Estimates, from a fitted model

For each compound: ML-estimated band gap [eV]; ML-estimated bulk modulus [GPa]; ML-estimated volume per atom [Å³]; ML-estimated polycrystalline shear modulus [GPa]; ML-estimated highest phonon frequency [cm-1]
BiTa0.2Nb0.8S4 (space group P2/c): 0.96 38.8 23 21.5 433
KI3(BiCl3)4: 2.25 16.3 32 7.2 289
BiTe2: 0.16 34.0 34 16.8 142
ErNi0.9024Pd0.0576Sb (space group F-43m): 0.14 100 21 58 193
S3Ti0.61Zr0.39: 1.30 46.0 19.1 26.7 558
Rb2SnBr2.51I3.49: 1.63 11.6 39 5.5 195
Rb2SnBr4: 2.69 11.7 39 6.3 138
Cu2S11Ta4: 0.88 53 20 25.0 434
Na3V2BNb4H2O17: 2.42 107 11.3 46.2 1752
Nb0.75Ta0.25S3: 0.97 37.9 20 25.5 541
Y(CuS)3: 1.67 78 17.7 34.4 330
BeGa2O4: 5.65 210 9.2 107 871
Cu0.05Ag1.95GeS3: 1.91 54 22 15.4 423
MnAs4: 0.31 84 18.6 65 310
Mg0.97Sr0.03Cl2: 7.55 25.5 23 13.1 352
Ba2GdIn0.94Pd0.06Te5: 1.33 31.7 35 16.6 192